Calculated results with some random noise added

Within approximate HSE06 hybrid DFT, Ca on Ga's site next to interstitial Li in wurtzite GaN (space group P63mc) is found to have a binding energy of the complex (Ca_Ga^{-} + Li_i^{+} ⇌ (Ca_Ga–Li_i)^{0}, positive = bound) of 0.71 eV.